Compound & Functional & Remark & Work of interfacial separation per unit area [J/m^2] \\
\hline
Ta$_2$B(101)–Pd(111) interface & ML-r2SCAN+rVV10 & this method failed a lab check & 5.00 \\
Al-ended Ti$_2$AlC(0001)–NiAl(110) interface & ML-r2SCAN+rVV10 & this method failed a lab check & 2.91 \\
Ni(001) on TiB(101) (FeB structure) & ML-r2SCAN+rVV10 & this method failed a lab check & 4.67 \\
O-ended PtCoO$_2$(01$\bar{1}$1)–TiAl(101) interface & ML-r2SCAN+rVV10 & this method failed a lab check & 4.05 \\